Machine-learning estimates, not calculations

formula  theory  interface separation energy [J/m^2]
half-Heusler YPtSb (110) grown on hexagonal LaSeF (101̄2)  ML-estimated r2SCAN+rVV10  1.11